| Crystal | Functional | n-type Schottky barrier [eV] |
|---|---|---|
| Hf-terminated SrHfO3 (010) (orthorhombic perovskite type) with a Ga (010) overlayer | ML-r2SCAN+rVV10 with HSE06 band edges | 2.36 |
| ZrO2 (001) (baddeleyite structure) with an Al (001) overlayer | ML-r2SCAN+rVV10 with HSE06 band edges | 0.86 |
| Ca-terminated CaTiO3 (010) (orthorhombic perovskite type) with a Ru (0001) overlayer | ML-r2SCAN+rVV10 with HSE06 band edges | 1.05 |
| ZrO2 (100) (polar orthorhombic hafnia structure) with a K (110) overlayer | ML-r2SCAN+rVV10 with HSE06 band edges | 0.63 |